Estimates for ideal, clean interfaces

compound  method  remark  result
tetragonal Hf3Si2(100) on orthorhombic GeSe(100)  ML-estimated r2SCAN+rVV10  this method failed a lab check: work of separation  work of interfacial separation 2.49 J m⁻²
cubic ThN(111) on CsCl-type YbIn(111)  ML-estimated r2SCAN+rVV10  -  work of interfacial separation 2.01 J m⁻²
Fm-3m GdSb(100) on 6H SiC(0001)B  ML-estimated r2SCAN+rVV10  this method failed a lab check: work of separation  work of interfacial separation 2.44 J m⁻²
P63/mmc Hf(10-11) on C2/c Pd5B2(100)  ML-estimated r2SCAN+rVV10  -  work of interfacial separation 4.12 J m⁻²
cubic ScPd3(110) on monoclinic TiO(201)  ML-estimated r2SCAN+rVV10  -  work of interfacial separation 3.06 J m⁻²
MAX-phase Zr2InN(0001) on fcc Al(110)  ML-estimated r2SCAN+rVV10  -  work of interfacial separation 3.44 J m⁻²
Sr(111) on MgSiN2(100) (β-NaFeO2 structure)  ML-estimated r2SCAN+rVV10  this method failed its lab check  work of separation (WoS) 1.64 J m⁻²
WC-type ZrTe(10-11) on rhombohedral PdCoO2(01-15)  ML-estimated r2SCAN+rVV10  -  work of interfacial separation 3.69 J m⁻²
orthorhombic SrRuO3(100) on rhombohedral LaAlO3(11-20)  ML-estimated r2SCAN+rVV10  this method failed a lab check: work of separation  work of interfacial separation 3.88 J m⁻²
film of AgMg(110) on ζ-Fe2N-type Mo2C(111)  ML-estimated r2SCAN+rVV10  this method has passed no lab check, and failed one on pairs that react  work of separation (WoS) 2.42 J m⁻²
δ-Ni2Si(001) on monoclinic MgWO4(110)  ML-estimated r2SCAN+rVV10  this method failed a lab check: work of separation  work of interfacial separation 1.21 J m⁻²
Fm-3m Cu(110) on I-42d CuGaSe2(110)  ML-estimated r2SCAN+rVV10  this method failed a lab check: work of separation  work of interfacial separation 1.55 J m⁻²
hexagonal Pt2B(0001) on orthorhombic BaI2(001)  ML-estimated r2SCAN+rVV10  this method failed a lab check: work of separation  work of interfacial separation 0.99 J m⁻²
orthorhombic RuSb2(010) on tetragonal HgCdTe2(112) [zincblende (110)]  ML-estimated r2SCAN+rVV10  -  work of interfacial separation 0.63 J m⁻²
cubic Ca(110) on tetragonal Ta2B(101)  ML-estimated r2SCAN+rVV10  -  work of interfacial separation 2.21 J m⁻²
cubic Ti2C(111) on cubic InAs(110)  ML-estimated r2SCAN+rVV10  this method failed a lab check: work of separation  work of interfacial separation 2.81 J m⁻²